CaLaS2F (P4/nmm) / ML-r²SCAN+rVV10 / hole mass (in the ab plane): 1.2 m_e
CaAgTeCl (R-3m) / ML-r²SCAN+rVV10 / hole mass (in the ab plane): 0.8 m_e
MgMnTi2O6 (R-3) / ML-r²SCAN+U / hole mass (in the ab plane): 8 m_e
trigonal Gd2AsH2I (P-3m1) / ML-r²SCAN / hole mass (in the ab plane): 0.29 m_e
trigonal AlCuRbF6 (P-31c) / ML-r²SCAN / hole mass (in the ab plane): 27 m_e
LiCa7Si3O12F3 (P31c) / ML-r²SCAN / hole mass (in the ab plane): 10 m_e
Cs3Rb3Au2Br2Cl2 (P-3m1) / ML-r²SCAN+rVV10 / hole mass (in the ab plane): 2.2 m_e
hexagonal RbBrF2 (P6_3/mmc) / ML-r²SCAN / hole mass (in the ab plane): 5 m_e
Ba2CsAmO6 (I4/mmm) / ML-r²SCAN / hole mass (in the ab plane): 4 m_e
RaB2AmO5 (P4/nmm) / ML-r²SCAN+U / hole mass (in the ab plane): 15 m_e
Hf2Ni2SbGa (I-42d) / ML-r²SCAN / hole mass (in the ab plane): 0.9 m_e
rhombohedral HgCs4As2 (R-3m) / ML-r²SCAN+rVV10 / hole mass (in the ab plane): 1.3 m_e
tetragonal RhSrKBr6 (P4/m) / ML-r²SCAN+rVV10 / hole mass (in the ab plane): 8 m_e
Sr3Bi2TeO9 (P-3c1) / ML-r²SCAN / hole mass (in the ab plane): 1.3 m_e
NaSmO2 (R-3c) / ML-r²SCAN / hole mass (in the ab plane): 2.7 m_e
rhombohedral BiLiS2 (R-3m) / ML-r²SCAN+rVV10 / hole mass (in the ab plane): 0.9 m_e
rhombohedral CrAs6Sb3O24 (R3) / ML-r²SCAN+U / hole mass (in the ab plane): 31 m_e
SnBiSe2F (P4/nmm) / ML-r²SCAN+rVV10 / hole mass (in the ab plane): 0.12 m_e
rhombohedral Mg3(AsO4)2 (magnesium arsenate) (R-3m) / ML-r²SCAN / hole mass (in the ab plane): 4 m_e
trigonal TiHfAg4Se6 (P3) / ML-r²SCAN+rVV10 / hole mass (in the ab plane): 0.7 m_e
tetragonal In2BaTe4 (I422) / ML-r²SCAN+rVV10 / hole mass (in the ab plane): 0.7 m_e
trigonal U2AcRb3O9 (P-3m1) / ML-r²SCAN / hole mass (in the ab plane): 1.9 m_e
Zr5Te4O6 (P4/nmm) / ML-r²SCAN / hole mass (in the ab plane): 0.4 m_e
tetragonal YSr2O3Br (P4/nmm) / ML-r²SCAN+rVV10 / hole mass (in the ab plane): 1.5 m_e
tetragonal SnBeSb2 (I-42d) / ML-r²SCAN+rVV10 / hole mass (in the ab plane): 0.23 m_e
CrGeF6 (I4/mmm) / ML-r²SCAN+U / hole mass (in the ab plane): 7 m_e
SnB2O3F2 (P31m) / ML-r²SCAN / hole mass (in the ab plane): 2.1 m_e
YPdCrO6 (P-31c) / ML-r²SCAN / hole mass (in the ab plane): 5 m_e
trigonal Pb2Cr2LiCsCl12 (P-3) / ML-r²SCAN+U+rVV10 / hole mass (in the ab plane): 6 m_e
GaB26As27 (I-4m2) / ML-r²SCAN / hole mass (in the ab plane): 0.4 m_e
LiF2 (I4/mcm) / ML-r²SCAN / hole mass (in the ab plane): 7 m_e
rhombohedral YLiS2 (R-3m) / ML-r²SCAN+rVV10 / hole mass (in the ab plane): 2.2 m_e